A fitted model's guesses for real and hypothetical materials

ML-r2SCAN predicts that Cu5Au6Ge (space group Cmmm) has an unscreened plasma frequency of 6.43 eV.
ML-r2SCAN predicts that Y3RuIn3Ge2 (space group Cmcm) has an unscreened plasma frequency of 2.32 eV.
ML-r2SCAN predicts that Y3RuN2 (space group P4/mmm) has an unscreened plasma frequency of 3.96 eV.
ML-r2SCAN gives N2Rh4AuSn (space group P4/mmm) an unscreened plasma frequency of 3.88 eV.
ML-r2SCAN predicts that Ba2Sc3Sn4 (space group P21/c) has an unscreened plasma frequency of 0.96 eV.
ML-r2SCAN predicts that Ni4SnAs3 (space group Imm2) has a Drude plasma frequency calculated with r2SCAN of 4.80 eV.
ML-r2SCAN predicts that La3Au4Ga4 (space group Immm) has an unscreened plasma frequency of 3.71 eV.
ML-r2SCAN predicts that Ta3Al9Fe6Os12Rh2 (space group Im-3m) has an unscreened plasma frequency of 2.75 eV.